Estimates, from a fitted model

For each compound: ML-estimated average atomic volume [Å³ per atom]; ML-estimated Debye θ [K]
BaYbFeF7 is 13.9 308
ZrTlPd is 19.6 241
KGaS2O8 is 13.0 388
TbPdO2 is 14.2 329
La2NaAuO5 is 14.6 333
Si6H15Nb2OI3 is 17.2 193
K3BAs2 (space group No. 15) is 31 181
CrAg3BrO4 is 16.3 188
Sm9Ir5O5 is 19.4 243
Ho3Co29Si4O10 is 11.3 400
CaNiF3 is 12.2 423
La2ZrSe5 (space group No. 62) is 25 248
CsWPO6 is 15.7 319
K3Nb3B1.6Fe0.4O12 is 13.4 446
K2ZrAs2 is 32 195
BaNa6O6N2H2 is 13.8 330